Estimates, from a fitted model

# ML-estimated atomic volume [Å³]; ML-estimated formation enthalpy [eV per atom]; ML-estimated Debye temperature Θ_D [K]
KLiCuGe<sub>4</sub>O<sub>10</sub> is 13.22 -1.91 384
Li7.7Ca0.3La2ZnO10 is 10.60 -2.41 531
Eu(AsIr)2 is 19.32 -0.77 207
FGdSe is 19.62 -3.13 291
Fe<sub>2</sub>Ag<sub>2</sub>BF is 12.73 -0.47 288
cubic Cd<sub>0.9477</sub>Zn<sub>0.0193</sub>Ga<sub>0.022</sub>Cr<sub>2</sub>Se<sub>4</sub> (Fd-3m, #227) is 22.1 -0.73 236
TbMnW<sub>2</sub>O<sub>8</sub> is 12.50 -2.63 350
Gd5O3 is 19.34 -2.40 275